Surrogate-model predictions for known or invented materials (not first-principles results):

We ran ML-r2SCAN+rVV10 on Ni(111) on ScB2(10−11) (aluminium diboride type) (remark: this method failed a lab check) and found that its work of separation is 3.90 J/m². When amorphous Al20.1Si15.4La7.3O28.7N28.7 is calculated with ML-r2SCAN+rVV10 (remark: a learned potential made the glass), the Young's modulus is 148 GPa.